Surrogate-model predictions

ML-r2SCAN+rVV10 run on SrAg4Sn2GeTe8 (Cc), at 300 K finished: lattice thermal conductivity κL for 100 nm grains = 0.330 W/m-K
ML-r2SCAN run on CdNaVO₄ (Pnma), at 300 K finished: lattice thermal conductivity κL for 100 nm grains = 1.73 W/m-K